Estimates from a network trained on simulations for possibly hypothetical materials (not simulated directly).

With ML-r²SCAN, we obtain for Ti8Ge2N3 (C2/m) an absorptive part of the interband relative permittivity at 0.75 eV of 46.0.
With ML-r²SCAN, we obtain for Ni₅TaZr (P4/mmm) a bulk modulus of 203 GPa.
Calculations on the Tl (0001)–LaB₆ (111) interface with ML-r2SCAN+rVV10 (remark: this method failed a lab check) yield an adhesion work (no more than twice the surface energy of the metal) of 0.81 J m⁻².
With ML-r²SCAN, we obtain for MgSiF6 (Pn-3) a vibrational Helmholtz energy A_vib at 1000 K of -191 meV atom⁻¹.